In place of calculations or measurements, all entries below give a machine-learned model's estimate of what the named method would yield. Some random noise has been added.

Entry for the V<sub>C</sub>–As<sub>C</sub> complex in zinc-blende carborundum: ML-predicted HSE binding energy (positive if they attract) (between neutral defects) = 2.0 eV.
The entry for a palladium–arsenic defect pair (Pdᵢ–As_C) in zinc-blende silicon carbide records the ML-predicted HSE pairing energy for neutral pair from neutral constituents (isolated defects minus complex) as about 0.9 eV.
Question: For an interstitial nitrogen atom complexed with a substitutional lanthanum impurity at the tungsten site (N_i–La_W) in tungstenite (tungsten disulfide) (No. 194), what is the pair binding energy for neutral pair from neutral constituents (positive means attraction) in ML-predicted HSE? Answer: 0.63 eV.
Question: For Br on P's site next to F on P's site in zinc-blende GaP (F-43m), what is the pairing energy (neutral pair from neutral constituents, > 0 is attractive) in ML-predicted HSE? Answer: about 1.6 eV.
With ML-predicted HSE, the binding energy (positive if they attract) (between neutral defects) for Br on O's site next to Pt on Al's site in α-Al2O3 (R-3c) is about 0.9 eV.
Checked the ML-predicted HSE binding energy of the complex (isolated defects minus complex) for neutral pair from neutral constituents for a vacancy of Ga next to Sb on As's site in CuAu-I ordered InGaAs2 (P-4m2, an ordered alloy) and got 0.6 eV.
Note on one W atom adsorbed on the sheet paired with an added Cr atom on top of the layer at nearest-neighbour distance in ML MoSe$_{2}$: pair binding energy (neutral charge states, negative if unbound) with ML-predicted HSE is 1.6 eV.
The ML-predicted HSE functional places the E_bind (neutral pair from neutral constituents, isolated defects minus complex) for Na substituting for Ce neighboring vanadium in an interstitial position in ceria (CeO₂) (Fm-3m, no. 225) at 4.51 eV.
What does ML-predicted HSE give for the binding energy E_b (neutral defects, isolated defects minus complex) of Ag on In's site next to Ga on In's site in bixbyite In2O3 (Ia-3)? 0.5 eV.
For the Bi-Cu pair (Bi_Hf–Cu_i) in hafnium zirconium oxide (HfZrO4) (Pc, chemically ordered alloy), the E_b (neutral pair from neutral constituents, positive if bound) expected from ML-predicted HSE is 1.4 eV.
The ML-predicted HSE data give the binding energy (positive if they attract) (between neutral defects) for a vacancy of O next to Sr on Ge's site in alpha-quartz GeO2 (P3121) as 5.5 eV.
The short answer is that the ML-predicted HSE binding energy Eb for neutral defects (> 0 is attractive) for an O-site vacancy neighboring Ag at an interstitial site in wurtzite beryllium oxide (#186) is about 5.6 eV.
